Q: What does ML-r²SCAN give for a-C₁₃Si₁₄W₇₃ (remark: a learned potential made the glass; the modulus is about 15% above a fully relaxed glass's)?
A: The elastic modulus (E) is 236 GPa.

Q: What does ML-r²SCAN+rVV10 give for non-crystalline Ge₂₆S₄₀Te₃₄ (remark: a learned potential made the glass)?
A: The elastic modulus (E) is 17.7 GPa.

Task: estimate the ML-r²SCAN+rVV10 result for non-crystalline Hf₀.₄₈Zr₀.₃₉Al₀.₁₃O₁.₉₃₅ (remark: a learned potential made the glass).
Answer: elastic modulus (E) 146 GPa

Q: What does ML-r²SCAN+rVV10 give for amorphous Si54Ti30Pb16 oxide (remark: a learned potential made the glass)?
A: The elastic modulus (E) is 60 GPa.

Q: What does ML-r²SCAN+rVV10 give for amorphous W79Zr11Nb10 oxide (remark: a learned potential made the glass)?
A: The elastic modulus (E) is 41.5 GPa.

Q: What does ML-r²SCAN+rVV10 give for amorphous N78B22 oxynitride with 11% N (remark: a learned potential made the glass)?
A: The elastic modulus (E) is 37.5 GPa.

Task: estimate the ML-r²SCAN+rVV10 result for amorphous Sn70Zr11Y11W8 oxide (remark: a learned potential made the glass).
Answer: elastic modulus (E) 119 GPa

Q: What does ML-r²SCAN give for a-Cr₉Si₇Ta₈W₇₆ (remark: a learned potential made the glass; the modulus is about 15% above a fully relaxed glass's)?
A: The elastic modulus (E) is 216 GPa.

Task: estimate the ML-r²SCAN+rVV10 result for non-crystalline Mg₀.₃₄Sn₀.₃₂Zn₀.₃Si₀.₀₄O₁.₃₆ (remark: a learned potential made the glass).
Answer: elastic modulus (E) 119 GPa

Task: estimate the ML-r²SCAN+rVV10 result for amorphous Hf46Si38Y16 oxide (remark: a learned potential made the glass).
Answer: elastic modulus (E) 106 GPa

Q: What does ML-r²SCAN+rVV10 give for non-crystalline Bi₀.₆₉Si₀.₃₁O₁.₆₅₅ (remark: a learned potential made the glass)?
A: The elastic modulus (E) is 51.9 GPa.

Task: estimate the ML-r²SCAN+rVV10 result for amorphous As24In20Se56 (remark: a learned potential made the glass).
Answer: elastic modulus (E) 24.3 GPa

Q: What does ML-r²SCAN+rVV10 give for amorphous Zr66Hf23B11 oxide (remark: a learned potential made the glass)?
A: The elastic modulus (E) is 136 GPa.

Task: estimate the ML-r²SCAN result for non-crystalline Ni₂₀S₆₆Te₁₄ (remark: a learned potential made the glass; the modulus is about 15% above a fully relaxed glass's).
Answer: elastic modulus (E) 22.1 GPa

Task: estimate the ML-r²SCAN+rVV10 result for non-crystalline Sr₀.₆₉Hf₀.₃₁O₁.₃₁ (remark: a learned potential made the glass).
Answer: elastic modulus (E) 68 GPa

Q: What does ML-r²SCAN+rVV10 give for non-crystalline Mg₀.₇₂La₀.₁₇Ti₀.₀₇Si₀.₀₄O₁.₁₉₅ (remark: a learned potential made the glass)?
A: The elastic modulus (E) is 109 GPa.

Task: estimate the ML-r²SCAN+rVV10 result for non-crystalline B₀.₃₈Mg₀.₃₂Ca₀.₃OxNy (N/(N+O) = 0.07) (remark: a learned potential made the glass).
Answer: elastic modulus (E) 79 GPa

Task: estimate the ML-r²SCAN result for a-B₃₀Co₁₃Fe₅₇ (remark: a learned potential made the glass; the modulus is about 15% above a fully relaxed glass's).
Answer: elastic modulus (E) 203 GPa

Task: estimate the ML-r²SCAN+rVV10 result for non-crystalline La₀.₇₁Pb₀.₂₉O₁.₃₅₅ (remark: a learned potential made the glass).
Answer: elastic modulus (E) 55 GPa

Task: estimate the ML-r²SCAN+rVV10 result for non-crystalline Bi₀.₈La₀.₂OxNy (N/(N+O) = 0.27) (remark: a learned potential made the glass).
Answer: elastic modulus (E) 46.1 GPa

Task: estimate the ML-r²SCAN result for a-B₂₁Ta₇₉ (remark: a learned potential made the glass; the modulus is about 15% above a fully relaxed glass's).
Answer: elastic modulus (E) 190 GPa

Q: What does ML-r²SCAN+rVV10 give for non-crystalline Nb₀.₅₇P₀.₄₃O₂.₅ (remark: a learned potential made the glass)?
A: The elastic modulus (E) is 59 GPa.

Task: estimate the ML-r²SCAN+rVV10 result for amorphous Si59C41 at 2.208 g/cm³ (remark: a learned potential made the glass).
Answer: elastic modulus (E) 138 GPa

Q: What does ML-r²SCAN+rVV10 give for non-crystalline Zr₀.₇₃Si₀.₁₅La₀.₁₂O₁.₉₄ (remark: a learned potential made the glass)?
A: The elastic modulus (E) is 119 GPa.

Task: estimate the ML-r²SCAN result for non-crystalline B₃₀Ni₅₂Si₁₈ (remark: a learned potential made the glass; the modulus is about 15% above a fully relaxed glass's).
Answer: elastic modulus (E) 168 GPa

Task: estimate the ML-r²SCAN result for a-B₂₀Co₆₁Fe₁₉ (remark: a learned potential made the glass; the modulus is about 15% above a fully relaxed glass's).
Answer: elastic modulus (E) 180 GPa

Task: estimate the ML-r²SCAN+rVV10 result for non-crystalline Ta₀.₇₂Hf₀.₁₇Sc₀.₁₁O₂.₃₀₅ (remark: a learned potential made the glass).
Answer: elastic modulus (E) 103 GPa

Q: What does ML-r²SCAN+rVV10 give for non-crystalline Si₀.₅₉La₀.₄₁O₁.₇₉₅ (remark: a learned potential made the glass)?
A: The elastic modulus (E) is 74 GPa.

Q: What does ML-r²SCAN+rVV10 give for non-crystalline Ga₁₂Sb₁₅Se₄Te₆₉ (remark: a learned potential made the glass)?
A: The elastic modulus (E) is 21.7 GPa.

Task: estimate the ML-r²SCAN+rVV10 result for non-crystalline La₀.₅Nb₀.₄₇Te₀.₀₃O₁.₉₈₅ (remark: a learned potential made the glass).
Answer: elastic modulus (E) 75 GPa

Task: estimate the ML-r²SCAN+rVV10 result for non-crystalline Ge₃₂S₃₀Se₃₈ (remark: a learned potential made the glass).
Answer: elastic modulus (E) 15.0 GPa

Q: What does ML-r²SCAN give for a-Co₇₂Y₂₈ (remark: a learned potential made the glass; the modulus is about 15% above a fully relaxed glass's)?
A: The elastic modulus (E) is 83 GPa.